Estimates, from a fitted model

# ML-estimated highest phonon frequency [cm⁻¹]; ML-estimated atomic volume [Å³ per atom]; ML-estimated polycrystalline bulk modulus [GPa]; ML-estimated point of fusion [K]; ML-estimated θ_D [K]
KAg2FeF6 531 14.83 48 871 241
hexagonal CsIn3F10 (P63mc, no. 186) 587 15.40 43 1109 273
In1.53Ga0.47O3 671 12.22 190 2045 447
LiTm2Ga3 315 19.69 73 1385 320
MgSeO4 (magnesium selenate) 976 12.03 62 1164 482
LiSbH6 1925 12.77 12 349 257
Ca2NiTeO6 743 11.52 150 1957 489
Ca4NbRu3O12 737 11.67 170 1789 483